{"compound": "HgZnSe₂", "space_group": "Ibam", "system": "substitutional F on the Se site", "method": "ML-HSE06", "remark": "further charges may be stable", "(+1/0) donor level above the valence band [eV]": 1.1}
{"compound": "Y₂Mo₄S₁₅", "space_group": "P2₁/c", "system": "substitutional Br on the S site", "method": "ML-r²SCAN with HSE06 band edges", "remark": "further charges may be stable", "(+1/0) donor level above the valence band [eV]": 1.0}
{"compound": "manganese silicon nitride (MnSiN₂)", "space_group": "I-42d", "system": "Mn interstitial", "method": "ML-HSE06", "remark": "further charges may be stable", "(+1/0) donor level above the valence band [eV]": 3.3}
{"compound": "zinc indate (ZnIn₂O₄)", "space_group": "Fd-3m", "system": "substitutional Sn on the In site", "method": "ML-DD-RSH-CAM", "remark": "further charges may be stable", "(+1/0) donor level above the valence band [eV]": 4.2}
{"compound": "magnesium tellurite molybdate (MgMoTeO₆)", "space_group": "P2₁2₁2", "system": "substitutional Pd on the Mg site", "method": "ML-HSE06", "remark": "further charges may be stable", "(+1/0) donor level above the valence band [eV]": 1.3}
{"compound": "AgNO3", "space_group": "R3c", "system": "interstitial Li", "method": "ML-DD-RSH-CAM", "remark": "further charges may be stable", "(+1/0) donor level above the valence band [eV]": 4.1}
{"compound": "BaMg₃TiN₄", "space_group": "Cm", "system": "substitutional O on the N site", "method": "ML-HSE06", "remark": "further charges may be stable", "(+1/0) donor level above the valence band [eV]": 3.0}
{"compound": "YBO₂Se", "space_group": "Cmc2₁", "system": "substitutional F on the O site", "method": "ML-HSE06", "remark": "further charges may be stable", "(+1/0) donor level above the valence band [eV]": 2.8}
{"compound": "As4ON6", "space_group": "R3m", "system": "Se on O's site", "method": "ML-HSE06", "remark": "further charges may be stable", "(+1/0) donor level above the valence band [eV]": 0.5}
{"compound": "Ge2SiS6", "space_group": "Pna21", "system": "F on S's site", "method": "ML-HSE06", "remark": "further charges may be stable", "(+1/0) donor level above the valence band [eV]": 1.8}
{"compound": "SrCaGe", "space_group": "Pnma", "system": "Ca interstitial", "method": "ML-r²SCAN with HSE06 band edges", "remark": "further charges may be stable", "(+1/0) donor level above the valence band [eV]": 0.9}
{"compound": "Al17P18H3", "space_group": "Cm", "system": "interstitial H", "method": "ML-r²SCAN with HSE06 band edges", "remark": "further charges may be stable", "(+1/0) donor level above the valence band [eV]": 1.5}
{"compound": "Cs₂Cd₂Te₃", "space_group": "C2/c", "system": "Te interstitial", "method": "ML-DD-RSH-CAM", "remark": "further charges may be stable", "(+1/0) donor level above the valence band [eV]": 0.5}
{"compound": "CsAg₅Te₃", "space_group": "P4₂/mnm", "system": "substitutional O on the Te site", "method": "ML-DD-RSH-CAM", "remark": "further charges may be stable", "(+1/0) donor level above the valence band [eV]": 0.0}
{"compound": "strontium monoselenide (SrSe)", "space_group": "Fm-3m", "system": "substitutional Br on the Se site", "method": "ML-HSE06", "remark": "further charges may be stable", "(+1/0) donor level above the valence band [eV]": 3.0}
{"compound": "Ca₃AsCl₃", "space_group": "Pm-3m", "system": "substitutional Se on the As site", "method": "ML-HSE06", "remark": "further charges may be stable", "(+1/0) donor level above the valence band [eV]": 2.7}
{"compound": "scandium sesquiselenide (Sc₂Se₃)", "space_group": "Fddd", "system": "substitutional F on the Se site", "method": "ML-r²SCAN with HSE06 band edges", "remark": "further charges may be stable", "(+1/0) donor level above the valence band [eV]": 1.4}
{"compound": "Sr₄Mg₈Sb₆O₂₇", "space_group": "C2", "system": "Sb interstitial", "method": "ML-HSE06", "remark": "further charges may be stable", "(+1/0) donor level above the valence band [eV]": 4.2}
{"compound": "magnesium germanium nitride (MgGeN₂)", "space_group": "I-42d", "system": "substitutional Al on the Mg site", "method": "ML-r²SCAN with HSE06 band edges", "remark": "further charges may be stable", "(+1/0) donor level above the valence band [eV]": 3.9}
{"compound": "Y₂TeSe₂", "space_group": "Immm", "system": "Se-on-Y antisite", "method": "ML-r²SCAN+rVV10 with HSE06 band edges", "remark": "further charges may be stable", "(+1/0) donor level above the valence band [eV]": 0.6}
{"compound": "HgMg₂Te₂Se", "space_group": "Cmc2₁", "system": "substitutional F on the Se site", "method": "ML-HSE06", "remark": "further charges may be stable", "(+1/0) donor level above the valence band [eV]": 1.5}
{"compound": "ABW-type RbAlSiO₄", "system": "substitutional Ni on the Al site", "method": "ML-r²SCAN with HSE06 band edges", "remark": "further charges may be stable", "(+1/0) donor level above the valence band [eV]": 0.9}
{"compound": "Ca₂BiInSe₅", "space_group": "Cmc2₁", "system": "Bi-on-Ca antisite", "method": "ML-r²SCAN+rVV10 with HSE06 band edges", "remark": "further charges may be stable", "(+1/0) donor level above the valence band [eV]": 1.7}
{"compound": "CdHg₂Se₃", "space_group": "P2/c", "system": "Cd interstitial", "method": "ML-r²SCAN with HSE06 band edges", "remark": "further charges may be stable", "(+1/0) donor level above the valence band [eV]": 0.8}
{"compound": "AuOF", "space_group": "R-3", "system": "substitutional N on the O site", "method": "ML-r²SCAN with HSE06 band edges", "remark": "further charges may be stable", "(+1/0) donor level above the valence band [eV]": 0.3}
{"compound": "elemental silicon (Si)", "space_group": "Fd-3m", "system": "Ga at a substitutional site", "method": "ML-r2SCAN", "remark": "further charges may be stable", "(+1/0) donor level above the valence band [eV]": 0.0}
{"compound": "cubic AgIn₅S₈", "system": "substitutional Co on the In site", "method": "ML-HSE06", "remark": "further charges may be stable", "(+1/0) donor level above the valence band [eV]": 0.1}
{"compound": "MgSiTe2", "space_group": "R-3m", "system": "Te on Si's site", "method": "ML-r²SCAN+rVV10 with HSE06 band edges", "remark": "further charges may be stable", "(+1/0) donor level above the valence band [eV]": 0.2}
{"compound": "BiCuW2O8", "space_group": "P-1", "system": "interstitial H", "method": "ML-r²SCAN with HSE06 band edges", "remark": "further charges may be stable", "(+1/0) donor level above the valence band [eV]": 1.6}
{"compound": "CdS", "space_group": "P63mc", "system": "In on Cd's site", "method": "ML-r²SCAN+rVV10 with HSE06 band edges", "remark": "further charges may be stable", "(+1/0) donor level above the valence band [eV]": 2.2}
{"compound": "RbLiS", "space_group": "P4/nmm", "system": "S-on-Li antisite", "method": "ML-HSE06", "remark": "further charges may be stable", "(+1/0) donor level above the valence band [eV]": 1.2}